All values below are estimates from a machine-learned model of what the named method would give, not calculations or measurements. Some random noise has been added.

The interface segregation energy for the Mo₃Ge/Si(100) heterointerface hosting a single In atom replacing Si (remark: an idealized interface), according to estimated r2SCAN, is -1.25 eV.
This section concerns interstitial Cu next to interstitial Ti in diamond-cubic Ge (Fd-3m), whose binding energy (positive if they attract) (between neutral defects) in estimated HSE06 is about 0.7 eV.
Property: E_bind (neutral defects, positive = bound); system: the Cr–Al complex (Cr_Hf–Al_i) in monoclinic HfO2 (P2_1/c, monoclinic); estimated HSE06 value: about 5.8 eV.
For the Eb for neutral pair from neutral constituents (isolated defects minus complex) of a Sc–Cr defect pair (Scᵢ–Cr_Zn) in zinc oxide (ZnO), estimated HSE06 yields -0.2 eV.
Within estimated HSE06, the binding energy of the added interstitial for the Na interstitial bound to the Se3V cluster in germanium (remark: all defects neutral) comes to about 1.9 eV.
The dopant segregation energy (positive if the dopant prefers the semiconductor interior to every interface site) that estimated r2SCAN assigns to As occupying one Si site at the junction of Nb₃In (relaxed from COD 1538629) and Si(111) (remark: an idealized interface) is -0.80 eV.
According to estimated HSE06, the binding energy E_b (isolated defects minus complex) for neutral defects for Al on Si's site next to Br on Ge's site in zinc-blende SiGe (F-43m, an ordered alloy) equals 1.8 eV.
Note that the estimated HSE06 pair binding energy (neutral pair from neutral constituents, isolated defects minus complex) for a N–Sb defect pair (N_i–Sb_Ge) in α-Ge is about 0.7 eV.
Result for a single C interstitial at the plane of contact between CoSi (FeSi type) and SiGe(110) (remark: an idealized interface), estimated r2SCAN level, dopant segregation energy (positive if the dopant prefers the semiconductor interior to every interface site): -2.42 eV.
As for O on As's site next to interstitial Na in zinc-blende GaAs (F-43m), the binding energy (positive if they attract) (between neutral defects) with estimated HSE06 comes out at 0.8 eV.
For diamond-cubic Ge (Fd-3m) containing N at an interstitial site attached to the Ga2V complex, the trapping energy (energy released when the neutral cluster binds one more neutral interstitial) at the estimated HSE06 level of theory is 4.3 eV.
For the interface between Mg(0001) and rhombohedral MoB2-structured MoB₂(10-14) containing S at a coverage of 1/2 ML (remark: not checked against measurements), estimated r2SCAN gives the relaxed separation energy per unit area as 0.7 J/m².
According to estimated HSE06, the interstitial binding energy (relative to the existing neutral cluster and a distant neutral interstitial, positive if bound) for the Cu interstitial attached to the vacancy-centred NV cluster in elemental silicon-I equals 4.0 eV.
Estimated HSE06 predicts the pair binding energy for neutral pair from neutral constituents (energy cost of separating the pair) for the Zn-Te pair (Zn_i–Te_N) in 2H-AlN to be -0.13 eV.
The short answer is that the estimated r2SCAN+rVV10 relaxed work of adhesion for Sn(100) on ZrO₂(001) (tetragonal zirconia type) with a sheet density of 5.6e14 B atoms per cm² trapped beneath the film (remark: this method failed a lab check: a work of adhesion's change between two substrates) is 0.5 J/m².
Here the segregation energy (minimum dopant energy over interface sites minus its energy within the semiconductor) for one H atom in an interstitial position at the interface of SiGe(100) with an overlayer of Zr₅Ge₃ (remark: an idealized interface) is given by estimated r2SCAN as -1.6 eV.
For the work of adhesion (energy per area to part the interface into relaxed surfaces, leaving the impurity where the energy is lower) for RuAl(110) deposited over 6.2 atoms/nm² of O on rhombohedral perovskite-structured LaAlO₃(10-14) (remark: not checked against measurements), the estimated r2SCAN value is 2.07 J/m².
